Estimates for ideal, clean interfaces

Within estimated r²SCAN+rVV10, a film of Pt3Te4(0001) (R-3m) on Ta2AlC(0001) (P6_3/mmc) is found to have a work of separation of 2.32 J m⁻². Within estimated r²SCAN+rVV10, a film of Ti2GaC(0001) (P6_3/mmc) on Cu3Au(111) (Pm-3m) is found to have a work of separation of 4.13 J m⁻². Within estimated r²SCAN+rVV10, a film of VRh3(100) (Pm-3m) on TiTe2(0001) (P-3m1) is found to have a work of separation of 2.04 J m⁻². a film of KErTe2(10-14) (R-3m) on KLaTe2(01-12) (R-3m) was studied in estimated r²SCAN+rVV10, where its work of separation equals 0.48 J m⁻².